Estimates from a network trained on simulations for real and hypothetical materials (not simulated directly):

Crystal; Space group; System; Theory; Defect formation energy [eV]
trigonal Fe2O; P-3m1, #164; V_Fe^{0}, Fe-rich; ML-r2SCAN; 0.30
tetragonal Cu2Se; P43212, #96; V_Cu^{0}, Cu-rich; ML-r2SCAN; -0.09
orthorhombic Mo4Si; Pnnm, #58; V_Mo^{0}, Mo-rich; ML-r2SCAN; 1.96
monoclinic Hf4TiCuHg2; C2/c, #15; V_Hg^{0}, Hg-rich; ML-r2SCAN+rVV10; 2.27
monoclinic Tl3V4S8; Cm, #8; Vac_S^{0}, S-rich; ML-r2SCAN; 1.94
cubic LaSn2Bi; P23, #195; V_La^{0}, La-rich; ML-r2SCAN+rVV10; 4.19
cubic RhZrSn; F-43m, #216; V_Rh^{0}, Rh-rich; ML-r2SCAN; 1.94
hexagonal MgMn2Se3; P63/mcm, #193; V_Se^{0}, Se-rich; ML-r2SCAN; 3.72
orthorhombic Hg2GeSe4; Ama2, #40; V_Se^{0}, Se-rich; ML-r2SCAN+rVV10; 1.34
orthorhombic Rh5Al3; Pbam, #55; V_Rh^{0}, Rh-rich; ML-r2SCAN; 1.55
monoclinic Cs2Ta2MoTeO12; C2, #5; V_O^{0}, O-rich; ML-HSE06; 2.01
tetragonal Sc3Rh5B2; P4/mbm, #127; V_B^{0}, B-rich; ML-r2SCAN; 1.54
orthorhombic ZrTi3N4; Cmmm, #65; V_N^{0}, N-rich; ML-r2SCAN; 3.08
tetragonal NaVMg4Cr4Si5O20(CdO4); I-4c2, #120; Vac_O^{0}, O-rich; ML-r2SCAN+U; 4.79
orthorhombic Na2Tl5Ag3Mg2Zn2S14; C222, #21; V_Tl^{0}, Tl-rich; ML-r2SCAN; 2.58
triclinic YMo5ReSe8; P1, #1; V_Se^{0}, Se-rich; ML-r2SCAN; 3.05
Ir13Zr12Si16; Pm-3m; neutral Ir vacancy, Ir-rich; ML-PBEsol; 0.49
cubic Li3AlV2O8; P4332, #212; Vac_O^{0}, O-rich; ML-r2SCAN; 5.17
TaTi3Al2V3Cr5; P-6m2; neutral Ta vacancy, Ta-rich; ML-r2SCAN; 2.64
tetragonal SrAu2Ge2; I4/mmm, #139; V_Sr^{0}, Sr-rich; ML-r2SCAN; 3.59
rhombohedral Nb3Ru4Ge; R-3m, #166; V_Ru^{0}, Ru-rich; ML-r2SCAN; 0.53
MgNiP; P4/nmm; neutral P vacancy, P-rich; ML-r2SCAN+rVV10; 2.62
Zn2Al3; P-3m1; neutral Al vacancy, Al-rich; ML-r2SCAN; 0.29
orthorhombic La4O4Se2S; Amm2, #38; V_O^{0}, O-rich; ML-r2SCAN; 6.39